{"compound": "Ba8H16TeO15", "space_group": "Pc, #7", "method": "ML-r2SCAN+rVV10", "shear modulus G [GPa]": 18}
{"compound": "Sn2Fe2Y2C", "space_group": "C2/m, #12", "method": "ML-DFT (PBEsol)", "shear modulus G [GPa]": 51}
{"compound": "Si3As4", "space_group": "P-43m", "method": "ML-r2SCAN+rVV10", "shear modulus G [GPa]": 47}
{"compound": "ZnCa2La3", "space_group": "P-1, #2", "method": "ML-r2SCAN meta-GGA", "shear modulus G [GPa]": 13}
{"compound": "Ti3CaS2", "space_group": "Immm", "method": "ML-r2SCAN+rVV10", "shear modulus G [GPa]": 58}
{"compound": "GaScO3", "space_group": "R32", "method": "ML-r2SCAN+rVV10", "shear modulus G [GPa]": 86}
{"compound": "ZrHTe", "space_group": "P-6m2, #187", "method": "ML-r2SCAN meta-GGA", "shear modulus G [GPa]": 53}
{"compound": "Sr2SbAsSe7", "space_group": "C2, #5", "method": "ML-r2SCAN+rVV10", "shear modulus G [GPa]": 12}
{"compound": "IrScNi2AgLi5O10", "space_group": "C2, #5", "method": "ML-r2SCAN meta-GGA", "shear modulus G [GPa]": 59}
{"compound": "SrCo2As2O8", "space_group": "R-3, #148", "method": "ML-r2SCAN+U", "shear modulus G [GPa]": 38}
{"compound": "RuBi4Fe", "space_group": "I4/mcm, #140", "method": "ML-DFT (PBEsol)", "shear modulus G [GPa]": 33}
{"compound": "Fe3LaGe2", "space_group": "P63/mmc, #194", "method": "ML-r2SCAN meta-GGA", "shear modulus G [GPa]": 50}
{"compound": "ZnCrHf2", "space_group": "P4/mmm, #123", "method": "ML-r2SCAN meta-GGA", "shear modulus G [GPa]": 54}
{"compound": "NiGe4P3", "space_group": "R3m, #160", "method": "ML-r2SCAN meta-GGA", "shear modulus G [GPa]": 46}
{"compound": "MnFePdAl", "space_group": "F-43m", "method": "ML-r2SCAN meta-GGA", "shear modulus G [GPa]": 61}
{"compound": "Ba3Si4C6", "space_group": "P6/mmm, #191", "method": "ML-r2SCAN meta-GGA", "shear modulus G [GPa]": 59}